{"compound": "amorphous Y61Zr39 alloy (at.%, 2.368 g/cm3)", "method": "ML-r2SCAN+rVV10", "remark": "a learned potential made the glass; the potential biases the coordination", "⟨CN⟩": 9.3}
{"compound": "Sc2Pd5Sn", "space_group": "No. 107", "method": "ML-r2SCAN meta-GGA", "ε2 at 0.5 eV excluding the intraband (Drude) term": 63}
{"compound": "Ba2CaAl2As4", "space_group": "No. 12", "system": "substitutional Y impurity at the Ca site, in the growth that favours it most", "method": "ML-r2SCAN+rVV10 with HSE06 band edges", "remark": "further charges may be stable", "formation energy at the VBM for charge state 0 [eV]": 0.31}
{"compound": "Y4SiPdRh", "space_group": "No. 65", "method": "ML-r2SCAN meta-GGA", "largest principal plasma frequency [eV]": 3.28}